Predictions of a model fitted to DFT for materials that may not exist (not first-principles results):

formula, method, remark, predicted Tauc gap [eV]
amorphous Al57Mg28Si10Hf5 oxide, ML-r2SCAN with HSE06's shift, a learned potential made the glass; this method failed a lab check, 5.61
"a-Hf–B–Zr–Y–O–N (17.5 at.% Hf, 16.3 at.% B, 5.7 at.% Zr, 1.2 at.% Y, 32 at.% O and 27.2 at.% N)", ML-r2SCAN with HSE06's shift, a learned potential made the glass; this method failed a lab check, 3.58
a-Mg24.2Ga20.6O55.2, ML-r2SCAN with HSE06's shift, a learned potential made the glass; this method failed a lab check, 3.64
amorphous Si69Y18Mg13 oxide, ML-r2SCAN with HSE06's shift, a learned potential made the glass; this method failed a lab check, 6.58
a-Nb17.7Ti9.3Ba5.1O67.9, ML-r2SCAN with HSE06's shift, a learned potential made the glass; this method failed a lab check, 4.22
a-GeAsSe (atomic ratio Ge:As:Se = 18:26:56), ML-r2SCAN with HSE06's shift, a learned potential made the glass; this method failed a lab check, 1.55
amorphous W84Y16 oxide, ML-r2SCAN with HSE06's shift, a learned potential made the glass; this method failed a lab check, 4.15
amorphous P76Cu24 oxide, ML-r2SCAN with HSE06's shift, a learned potential made the glass; this method failed a lab check, 4.84
a-AsTeSe (atomic ratio As:Te:Se = 11:79:10), ML-r2SCAN with HSE06's shift, a learned potential made the glass; this method failed a lab check, 0.57
a-ZrGeSiTe (atomic ratio Zr:Ge:Si:Te = 19:5:16:60), ML-r2SCAN with HSE06's shift, a learned potential made the glass; this method failed a lab check, 1.08
amorphous Si8Te52Se40, ML-r2SCAN with HSE06's shift, a learned potential made the glass; this method failed a lab check, 0.76
amorphous Zr46Co31La23 oxide, ML-r2SCAN with HSE06's shift, a learned potential made the glass; this method failed a lab check, 4.28
amorphous As10Sb7Se83, ML-r2SCAN with HSE06's shift, a learned potential made the glass; this method failed a lab check, 1.38
amorphous Ge30Sc34S20Te16, ML-r2SCAN with HSE06's shift, a learned potential made the glass; this method failed a lab check, 1.54
a-Si3Te7, ML-r2SCAN with HSE06's shift, a learned potential made the glass; this method failed a lab check, 1.14
amorphous As24Sn43Te33, ML-r2SCAN with HSE06's shift, a learned potential made the glass; this method failed a lab check, 0.27
a-Sn24.7Si5.6Zn4.5O65.2, ML-r2SCAN with HSE06's shift, a learned potential made the glass; this method failed a lab check, 2.56
a-InGeSeS (atomic ratio In:Ge:Se:S = 22:39:25:14), ML-r2SCAN with HSE06's shift, a learned potential made the glass; this method failed a lab check, 0.46
a-Ta13.7Hf7.6Zr5.2Nb4O69.6, ML-r2SCAN with HSE06's shift, a learned potential made the glass; this method failed a lab check, 4.54
a-Zr28.1Ba7.9O64, ML-r2SCAN with HSE06's shift, a learned potential made the glass; this method failed a lab check, 5.22
amorphous H53Si28Zn10Na9 oxide, ML-r2SCAN with HSE06's shift, a learned potential made the glass; this method failed a lab check, 5.37
a-AlAsTeSe (atomic ratio Al:As:Te:Se = 27:7:31:35), ML-r2SCAN with HSE06's shift, a learned potential made the glass; this method failed a lab check, 1.22
"a-B–La–Ta–O–N (17.4 at.% B, 12.8 at.% La, 7.5 at.% Ta, 58.5 at.% O and 3.7 at.% N)", ML-r2SCAN with HSE06's shift, a learned potential made the glass; this method failed a lab check, 4.85
"a-Ta–Al–O–N (27.8 at.% Ta, 4.1 at.% Al, 53.1 at.% O and 15 at.% N)", ML-r2SCAN with HSE06's shift, a learned potential made the glass; this method failed a lab check, 3.72